Provenance: each value below was estimated by a machine-learned model emulating the named method, and none was calculated or measured. Some random noise has been added.

Based on ML-estimated DFT-r2SCAN, the relaxed work of separation (impurity left on the energetically preferred surface) for the Sb(0001)/TaN-terminated Ta2N(-12-11) (ε-Fe2N type) interface with an amount of H equivalent to 1.14 ML (remark: not checked against measurements) is estimated at about 0.3 J m-2.
At the ML-estimated r²SCAN+rVV10 level, the interfacial work of separation (both surfaces relaxed, impurity retained by the one that binds it more strongly) for Ti(0001) on CaF2(111) (fluorite type) with B at a coverage of 0.50 ML trapped beneath the film (remark: this method failed a lab check: a work of adhesion's change between two substrates) is 1.1 J m-2.
For the relaxed separation work of the Ti(0001)/HfC(001) (rock salt type) interface with 12.1 atoms/nm² of P (remark: not checked against measurements), ML-estimated DFT-r2SCAN yields 1.3 J m-2.
Applied to LaInO3(100) (orthorhombic perovskite type) covered first with 13.8 atoms/nm² of B and then with Ni(111) (remark: not checked against measurements), ML-estimated DFT-r2SCAN gives the work of separation (relaxed, with the impurity staying on whichever surface gives the lower energy) as 1.8 J m-2.
Going by ML-estimated DFT-r2SCAN, the relaxed separation energy per unit area for Al(111) on TaSi2(11-21) (C40 type) with N impurities at 5.2e14 cm⁻² where the two meet (remark: not checked against measurements) should be 1.64 J m-2.
The ML-estimated r²SCAN+rVV10 result for the relaxed work of separation (cost per unit area of detaching the film, with the impurity on the more favourable face) of Cu(111) on YTaO4(010) (M′-fergusonite type) with B at an areal density of 10.2 nm^-2 where the two meet (remark: this method failed a lab check: a work of adhesion's change between two substrates) is about 1.00 J m-2.
[ML-estimated r²SCAN+rVV10] The relaxed adhesion energy (work per area to split the interface, minimized over which surface keeps the impurity) for Cu(001)/B-terminated TiB2(0001) (aluminium diboride type) with 5.1e14 C atoms per square centimetre between film and substrate (remark: this method has passed no lab check, and failed one on pairs that react) is 3.5 J m-2.
We report the ML-estimated DFT-r2SCAN work of adhesion (energy per area to part the interface into relaxed surfaces, leaving the impurity where the energy is lower) for the NiAl(110)-on-WSi-terminated W5Si3(110) (W5Si3 type) interface carrying 4.5 Cr atoms per square nanometre (remark: not checked against measurements) as 2.7 J m-2.
This section concerns Au(001) on VB(111) (CrB type) with a sheet density of 1.3e15 H atoms per cm² where the two meet (remark: not checked against measurements), whose relaxed work of adhesion in ML-estimated DFT-r2SCAN is 1.0 J m-2.
When the Bi(0001)/HfO2(110) (polar orthorhombic hafnia structure) stack with 9.6e14 O atoms per square centimetre between the layers (remark: not checked against measurements) is treated with ML-estimated DFT-r2SCAN, the impurity-modified work of separation is about 0.70 J m-2.
Result for Au(111) on NaF(001) (rock salt type) with 0.20 ML of O trapped beneath the film (remark: this method failed a lab check: a work of adhesion's change between two substrates), ML-estimated r²SCAN+rVV10 level, relaxed work of separation (impurity left on the energetically preferred surface): 0.52 J m-2.
For Mo(110) on ZrN(110) (rock salt type) with Cl at a coverage of 0.58 ML between them (remark: this method has passed no lab check, and failed one on pairs that react), the separation energy per unit area (after relaxation, impurity kept on the side that minimizes the energy) at the ML-estimated r²SCAN+rVV10 level of theory is about 0.86 J m-2.
According to ML-estimated r²SCAN+rVV10, the relaxed adhesion energy (work per area to split the interface, minimized over which surface keeps the impurity) for a layer of Au(001) on a substrate of Ta2B(101) (CuAl2 type) with 13.0 F atoms per square nanometre sandwiched between them (remark: this method has passed no lab check, and failed one on pairs that react) equals about 0.5 J m-2.
For the Os(0001)/TiO2(100) (rutile structure) boundary decorated with a sheet density of 7.4e14 Mn atoms per cm² (remark: not checked against measurements), the ML-estimated DFT-r2SCAN relaxed work of separation is 1.89 J m-2.
With exchange and correlation described by ML-estimated r²SCAN+rVV10, the relaxed separation work for W(110) on La2SiO5(-101) (X1 oxyorthosilicate type) with 6.2 atoms/nm² of H trapped beneath the film (remark: this method failed a lab check: a work of adhesion's change between two substrates) is 1.17 J m-2.
The ML-estimated DFT-r2SCAN functional places the work of separation (relaxed separated slabs minus the joined interface, per unit area, with the impurity on its preferred side) for an interface holding Si at an areal density of 12.6 nm^-2 between Au(111) and ReO3(110) (rhenium trioxide type) (remark: not checked against measurements) at 1.0 J m-2.
If you need the work of separation for the Cu(001)/MgF2(110) (rutile type) junction incorporating Zr at a coverage of 1/2 ML (remark: not checked against measurements), ML-estimated DFT-r2SCAN gives about 0.97 J m-2.
